intermetallic SrAgBi in P6$_{3}$/mmc, No. 194 / ML-r2SCAN+rVV10 / reflectance at 550 nm 56.1 %
TiRhPtAl in I-4m2 / ML-r2SCAN / reflectance at 550 nm 51.8 %
intermetallic MgCu$_{6}$Zn in P$\bar{6}$m2, No. 187 / ML-r2SCAN / reflectance at 550 nm 77.4 %
intermetallic BaCu$_{2}$ZnIn in Imm2, No. 44 / ML-r2SCAN / reflectance at 550 nm 65.8 %